# Learned estimates of DFT results (not calculations)

Q: What does ML-r2SCAN meta-GGA give for Ba$_3$Fe$_2$B$_6$Ir$_{10}$ (space group I4/mmm, tetragonal)?
A: The unscreened plasma frequency is 2.53 eV.

Q: What does ML-r2SCAN meta-GGA give for Ba and Sr on each other's sites in Ba3Sr4O7 (space group Immm) (charge: 0)?
A: The E$_f$ (close antisite pair) is -0.18 eV.

Task: estimate the ML-r²SCAN+rVV10 result for amorphous Sr43Cu38Si19 oxide (remark: a learned potential made the glass).
Answer: modulus of elasticity in tension 61 GPa

Q: What does ML-r2SCAN meta-GGA give for amorphous silicon lithium yttrium oxide (Li/(Si+Li+Y) = 0.2, Y/(Si+Li+Y) = 0.13) (remark: a learned potential made the glass)?
A: The static dielectric constant is 6.34.